{"compound": "C15H14BrN", "space_group": "No. 9", "method": "ML-r2SCAN+rVV10", "formation energy per atom [eV per atom]": -0.01}
{"compound": "K6Sr3Mg3Ta2S14", "space_group": "No. 1", "method": "ML-HSE06 hybrid DFT", "predicted band gap [eV]": 3.24}
{"compound": "GaAs0.5Sb0.5/Al0.375Ga0.625As0.1875Sb0.8125 on GaAs(001)", "method": "ML-HSE06 + SOC", "remark": "this method failed a lab check", "valence band offset (GaAs0.5Sb0.5 relative to Al0.375Ga0.625As0.1875Sb0.8125) [eV]": -0.19}
{"compound": "TlIn5Se2I8", "space_group": "No. 157", "method": "ML-r2SCAN meta-GGA", "high-frequency dielectric constant": 5.32}
{"compound": "CsSc3Ta2W2O16", "space_group": "C2/c", "method": "ML-HSE06 hybrid DFT", "predicted band gap [eV]": 4.82}
{"compound": "Ru", "space_group": "P63/mmc", "system": "dilute Zr solute", "method": "ML-r2SCAN meta-GGA", "solution energy relative to the elemental solute [eV]": -0.27}
{"compound": "Y6PtCu5(001) slab", "space_group": "No. 65", "method": "ML-r2SCAN meta-GGA", "r²SCAN adsorption energy of N [eV]": -2.09}
{"compound": "glassy As7Ge4Se89", "method": "ML-r2SCAN+rVV10", "remark": "a learned potential made the glass", "mass density [g/cm3]": 4.22}
{"compound": "Ni3ZrO5", "space_group": "No. 63", "method": "ML-r2SCAN+U", "hole eff. mass [m_e]": 2.14}
{"compound": "Pb2Lu2O7(100) slab", "space_group": "No. 227", "method": "ML-r2SCAN meta-GGA", "valence band maximum below the vacuum level [eV]": 5.45}
{"compound": "ZnxCd1−xS (x = 0.1875)/AlxGa1−xAs (x = 0.5625) heterojunction, coherently strained to (001)-oriented InP", "method": "ML-HSE06 + SOC", "remark": "this method failed a lab check", "conduction band offset (Al0.5625Ga0.4375As relative to Zn0.1875Cd0.8125S) [eV]": 0.71}
{"compound": "Sc3Se", "space_group": "No. 62", "method": "ML-r2SCAN, from the Fermi surface", "average plasma frequency ωp [eV]": 1.38}
{"compound": "In0.25Ga0.75As0.0625Sb0.9375/AlxGa1−xSb (x = 0.1875) heterojunction, coherently strained to (001)-oriented InP", "method": "ML-HSE06 + SOC", "remark": "this method failed a lab check", "conduction band offset (Al0.1875Ga0.8125Sb relative to In0.25Ga0.75As0.0625Sb0.9375) [eV]": 0.21}
{"compound": "BeAl3Si12Ge6As2", "space_group": "No. 1", "method": "ML-r2SCAN meta-GGA", "high-frequency dielectric constant ε∞ (r2SCAN)": 12.3}
{"compound": "B8Li8N2Br2", "space_group": "No. 12", "method": "ML-HSE06 hybrid DFT", "predicted band gap [eV]": 1.25}
{"compound": "hexagonal ZnO(0001)B with a rhombohedral RbLaS2(0001) overlayer, fit 2", "method": "ML-r2SCAN+rVV10 with HSE06 band edges", "valence band offset (RbLaS2 relative to ZnO) [eV]": 0.35}
{"compound": "CdIn4Sb4Te", "space_group": "No. 160", "method": "ML-r2SCAN+rVV10", "formation energy per atom [eV per atom]": -0.25}
{"compound": "Ti7Mn15Mo3", "space_group": "P2/m", "method": "ML-r2SCAN meta-GGA", "bulk modulus K [GPa]": 96}
{"compound": "TiB4O2N4", "space_group": "No. 2", "system": "point defect v(O)^{×}, O-rich", "method": "ML-r2SCANh", "ΔEf [eV]": 6.40}
{"compound": "Ti3BiN(221) slab", "space_group": "No. 221", "method": "ML-RPBE", "adsorption energy of OH calculated with the RPBE functional [eV]": -2.02}
{"compound": "Rh7Zn5B3", "space_group": "Pmma", "system": "(100) surface", "method": "ML-r2SCAN meta-GGA", "r²SCAN adsorption energy of C [eV]": 2.36}
{"compound": "Rb6AuBr3Cl2", "space_group": "No. 12", "method": "ML-r2SCAN+rVV10", "hole eff. mass [m_e]": 6.1}
{"compound": "Hf3NbMn4", "space_group": "No. 47", "method": "ML-r2SCAN meta-GGA", "rigidity modulus [GPa]": 58}
{"compound": "Sr2Zr2TiAs2O13", "space_group": "No. 225", "method": "ML-r2SCAN meta-GGA", "mean linear CTE at 300 K [ppm/K]": 7.0}